These calculated values have been blurred a little, so none is exact

approximate HSE06 predicts that the O interstitial immediately neighbouring a single W atom replacing Hf in Hf0.5Zr0.5O2 in hafnia's polar orthorhombic form, with Hf and Zr in alternate (001) planes has a ε(0/-1) − E_V of 3.05 eV.
approximate HSE06 gives substitutional Al on the Hf sublattice next to a Ta atom occupying a Hf site in HfO2 (Pca21) an energy of the +1/0 transition below the conduction band bottom of 4.98 eV.
approximate HSE06 predicts that a vacant carbon site beside scandium substituting for silicon in 4H-SiC has a binding energy (positive if they attract) (Sc_Si(-1) + v_C(+2) → Sc_Si–v_C(+1)) of 2.43 eV.